Surrogate-model predictions

crystal, theory, remark, interfacial work of separation [J m-2]
TaIrTe₄(001) on a tetragonal ZrO₂(101) substrate, ML-predicted r2SCAN+rVV10, this method failed a lab check: work of separation, 0.43
Ru(0001) on VN(001) (rock salt structure), ML-predicted r2SCAN+rVV10, "this method has passed no lab check, and failed one on pairs that react", 2.86
CaAgAs(101̄0) on a CsICl₂(112̄0) substrate, ML-predicted r2SCAN+rVV10, -, 1.41
Ag(001) deposited on M′-fergusonite-structured YTaO₄(1̄11), ML-predicted r2SCAN+rVV10, this method failed a lab check: a work of adhesion's change between two substrates, 0.66
LuMg(100) on a CuAl₂(211) substrate, ML-predicted r2SCAN+rVV10, -, 3
Ti₉Se₂(010) on a BeSiN₂(010) substrate, ML-predicted r2SCAN+rVV10, this method failed a lab check: work of separation, 2.43
Fe(100) on a MoB(001) substrate, ML-predicted r2SCAN+rVV10, -, 4.96
Ru(101̄0) on a RuSe₂(100) substrate, ML-predicted r2SCAN+rVV10, this method failed a lab check: work of separation, 2.85